# Values estimated by a neural network for possibly hypothetical materials

Formula & Symmetry & Case & Method & Result \\
\hline
tetragonal LaAg$_2$ & P4/m, #83 & - & ML-DFT (r2SCAN) & resistivity times mean free path along worst axis 21.7 ×10⁻¹⁶ Ω m² \\
monoclinic ordered Zr$_{0.25}$Ti$_{0.75}$Si & Pm, #6 & - & ML-DFT (r2SCAN) & resistivity times mean free path along worst axis 38.8 ×10⁻¹⁶ Ω m² \\
trigonal MgZn$_8$Cd$_3$Se$_{12}$ & P3, #143 & - & ML-DFT (r2SCAN) & r2SCAN gap without the coupling 1.64 eV \\
rhombohedral InGaO$_3$(01$\bar{1}$2) surface & R$\bar{3}$c, #167 & - & ML-DFT (r2SCAN) & filled surface states above valence top 0.416 eV \\
orthorhombic Nb$_2$Fe$_3$Pt$_3$ & Pmmm, #47 & - & ML-DFT (r2SCAN) & absorption of a small sphere in water (700 to 1350 nm) 2.83 μm²/μm³ \\
Sn2VO6 & Pbcn & at 300 K & ML-r2SCAN+U & median speed (heat carriers) 3.51 km/s \\
MgCaTi2O6 & R3 & - & ML-DFT (r2SCAN) & mean phonon frequency 384 cm-1 \\
tetragonal Zr$_2$Pd$_2$GaSb & I$\bar{4}$2d, #122 & - & ML-DFT (r2SCAN) & electron mass (along c) 0.78 m_e \\